Machine-learning estimates, not calculations

formula & symmetry & system & functional & remark & result \\
\hline
m-HfO2 & - & complex formed by a sodium substitutional on hafnium and a titanium substitutional on hafnium & ML-estimated hybrid DFT (HSE06) & - & pair binding energy (positive if bound) for Na_Hf^{-1} + Ti_Hf^{0} → (Na_Hf–Ti_Hf)^{-1} 0.54 eV \\
beta-Si3N4 & P63/m & Cd on Si's site next to a vacancy of N & ML-estimated hybrid DFT (HSE06) & - & pair binding energy (positive if bound) for Cd_Si^{-2} + V_N^{0} → (Cd_Si–V_N)^{-2} 2.16 eV \\
4H-SiC & - & complex formed by a gallium substitutional on silicon and a titanium substitutional on carbon & ML-estimated hybrid DFT (HSE06) & - & pair binding energy (positive if bound) for neutral pair from neutral constituents 1.64 eV \\
ceria (CeO2) & - & complex formed by a silver substitutional on cerium and chromium at an interstitial site & ML-hybrid DFT (HSE06) & shallow levels aren't counted & transition level ε(+1/0) measured from the VBM 1.86 eV \\
rutile SnO2 & - & C_i diffusion, doubly positive & ML-DFT (r2SCAN) & - & migration barrier 1.25 eV \\
fcc Al & - & vacancy-mediated tellurium diffusion on the aluminum sublattice & surrogate DFT (r2SCAN) & - & migration barrier 0.99 eV \\
2H-WS2 & P63/mmc & Sr on W's site next to a vacancy of W & ML-predicted hybrid DFT (HSE06) & - & pair binding energy (positive if bound) for n-type limit, E_F = E_c 0.35 eV \\
monoclinic ZrO2 & - & complex formed by an indium substitutional on zirconium and a phosphorus substitutional on oxygen & estimated hybrid DFT (HSE06) & - & pair binding energy (positive if bound) for In_Zr^{-1} + P_O^{+3} → (In_Zr–P_O)^{+2} 1.44 eV \\